Approximate values from a learned model for known or invented materials:

ML-r²SCAN run on Mo (Im-3m), dilute Mn solute finished: heat of solution with respect to the pure elemental solute = 0.24 eV
ML-r2SCAN with HSE06 band edges run on CoPt/AlGaSb2(001) interface (remark: this method failed a lab check) finished: electron Schottky barrier = 0.52 eV
ML-r2SCAN and r2SCAN+rVV10 run on rhombohedral S6ScSr3Y (R-3c) finished: static dielectric constant = 14.3
ML-r²SCAN run on monoclinic BGaH3NaO10P2 (C2/c) finished: hole effective mass = 6.4 m_0
ML-r2SCAN+rVV10 run on AlBrF (C2/m) finished: electron band mass = 0.72 m_0
ML-r²SCAN run on monoclinic O12Y4Zr3 (001) (C2/m) finished: ionization potential = 6.44 eV
ML-r2SCAN+rVV10 run on cubic Rb2Se(110) grown on rhombohedral YOF(0001) (remark: this method failed a lab check) finished: interface separation energy = 0.36 J m⁻²
ML-r2SCAN+rVV10 run on tetragonal Br8CsIn2Rb (I-4) finished: electron band mass = 0.53 m_0
ML-r²SCAN run on HfNiRhPd (Pmmm) finished: formation energy per atom = -0.70 eV/atom
ML-r²SCAN run on tetragonal CuMn3O4 (100) (I4/mmm) finished: meta-GGA (r2SCAN) adsorption energy for *H = -0.07 eV
ML-r²SCAN run on ZnAl2SiN4 (Pnma) (remark: without LO-TO splitting) finished: highest phonon wavenumber at q = 0 (without LO–TO splitting) = 921 cm⁻¹
ML-r²SCAN run on non-crystalline Co68Hf4B28 (at.%) (remark: a learned potential made the glass) finished: energy of formation ΔE_f = -0.06 eV/atom